{"formula": "melt-quenched amorphous La0.29Hf0.27Zr0.26Y0.18Ox", "xc": "ML-r2SCAN meta-GGA", "remark": "a learned potential made the glass", "static dielectric constant": 22.2}
{"formula": "Hf5Ga3/Si (001) contact", "xc": "ML-r2SCAN meta-GGA", "interface energy [J/m²]": 0.24}
{"formula": "Li (110)/WSi2 (001) (molybdenum disilicide type)", "xc": "ML-r2SCAN+rVV10", "remark": "this method failed a lab check", "work of separation [J/m²]": 2.42}
{"formula": "Mg44SnSb14Ir7", "sg": "Fm-3", "case": "(210) surface", "xc": "ML-r2SCAN meta-GGA", "work function [eV]": 3.72}
{"formula": "AsSbO5", "sg": "P212121, No. 19", "case": "(021) face", "xc": "ML-r2SCAN meta-GGA", "ionization energy [eV]": 7.94}
{"formula": "a-Ni0.44Pt0.35P0.11B0.1", "xc": "ML-r2SCAN meta-GGA", "remark": "a learned potential made the glass", "formation energy [eV/atom]": -0.21}
{"formula": "Sr2NiSbN", "sg": "P4/mmm", "xc": "ML-r2SCAN meta-GGA", "plasma frequency [eV]": 4.18}
{"formula": "LaTa6NbZn2N14", "sg": "P-6m2, No. 187", "xc": "ML-r2SCAN meta-GGA", "estimated band gap [eV]": 0.76}
{"formula": "melt-quenched amorphous Zn0.76N0.24 (density 2.579 g/cm³)", "xc": "ML-r2SCAN+rVV10", "remark": "a learned potential made the glass", "Young's modulus [GPa]": 122}
{"formula": "Cmcm YGe3(010) on F-43m BP(110)", "xc": "ML-r2SCAN+rVV10 with HSE06 band edges", "remark": "this method failed a lab check", "electron barrier [eV]": 1.32}
{"formula": "BiRhTe4", "sg": "Pmn21, No. 31", "xc": "ML-HSE06 hybrid DFT", "estimated band gap [eV]": 0.00}
{"formula": "FeNb3O9", "sg": "P21/m, No. 11", "case": "(10-1) face, from the bulk band edges", "xc": "ML-HSE06 hybrid DFT", "ionization energy [eV]": 8.31}
{"formula": "Ru2Co3Si", "sg": "P-3m1, No. 164", "xc": "ML-r2SCAN meta-GGA", "estimated band gap [eV]": 0.00}
{"formula": "melt-quenched amorphous Te0.41Se0.34Ga0.18Si0.07", "xc": "ML-HSE06 hybrid DFT", "remark": "a learned potential made the glass", "estimated gap without tail states [eV]": 1.59}
{"formula": "MgZn2MoN4", "sg": "I-42m", "xc": "ML-r2SCAN meta-GGA", "static permittivity": 12.4}
{"formula": "SiO2 with a Mo3V overlayer", "xc": "ML-r2SCAN meta-GGA", "remark": "a learned potential made the glass", "unrelaxed work of separation [J/m²]": 1.89}
{"formula": "melt-quenched amorphous Se0.4Sb0.31Ba0.29", "xc": "ML-r2SCAN+rVV10", "remark": "a learned potential made the glass", "formation energy [eV/atom]": -0.96}
{"formula": "CuSnPS", "sg": "R3m, No. 160", "case": "V_Sn center", "xc": "ML-r2SCAN with HSE06 band edges", "remark": "further charges may be stable", "transition level above valence band (0/-1) [eV]": 0.10}
{"formula": "GaSi3", "sg": "I-42d", "case": "(114) surface", "xc": "ML-DFT (PBEsol)", "work function [eV]": 4.71}
{"formula": "melt-quenched amorphous Mg0.36La0.32Si0.32Ox", "xc": "ML-r2SCAN meta-GGA", "remark": "a learned potential made the glass", "formation energy [eV/atom]": -3.23}
{"formula": "Fm-3m PbS(111) on F-43m ZnSe(110)", "xc": "ML-r2SCAN+rVV10 with HSE06 band edges", "valence offset (film less substrate) [eV]": 1.71}
{"formula": "CoPd3As", "sg": "P21, No. 4", "xc": "ML-r2SCAN meta-GGA", "shear modulus [GPa]": 38.4}
{"formula": "Ba2SrMoO6", "sg": "Pc, No. 7", "xc": "ML-r2SCAN meta-GGA", "remark": "without LO-TO splitting", "top optical phonon [cm-1]": 776}
{"formula": "melt-quenched amorphous Y0.43La0.32Si0.25Ox", "xc": "ML-HSE06 hybrid DFT", "remark": "a learned potential made the glass", "estimated gap with tail states [eV]": 5.31}
{"formula": "PtCuSe4", "sg": "C2/m, No. 12", "xc": "ML-r2SCAN+rVV10", "estimated band gap [eV]": 0.00}
{"formula": "Sb(0001) on YVO4(110) (zircon structure)", "xc": "ML-r2SCAN+rVV10", "remark": "this method failed a lab check", "work of separation [J/m²]": 0.26}
{"formula": "Pd (111)/Ta-terminated Ta2B (001) (CuAl2 type)", "xc": "ML-r2SCAN+rVV10", "remark": "this method failed a lab check", "work of separation [J/m²]": 5.52}
{"formula": "IrO2/InGaP2 (110) contact", "xc": "ML-r2SCAN meta-GGA", "interface energy [J/m²]": -2.72}
{"formula": "RuAl (110)/Al2SiO5 (101) (andalusite type)", "xc": "ML-r2SCAN+rVV10", "remark": "this method failed a lab check", "work of separation [J/m²]": 0.93}
{"formula": "RhSi", "sg": "I41/amd, No. 141", "case": "(112) face", "xc": "ML-r2SCAN meta-GGA", "work function [eV]": 4.86}
{"formula": "BiPd2Ag", "sg": "I4/mmm, No. 139", "case": "(116) face", "xc": "ML-r2SCAN meta-GGA", "surface energy [J/m2]": 0.80}
{"formula": "cubic Nb3Sn (110) deposited on orthorhombic Bi2SiO5 (110)", "xc": "ML-r2SCAN+rVV10 with HSE06 band edges", "remark": "this method failed a lab check", "electron barrier [eV]": 0.79}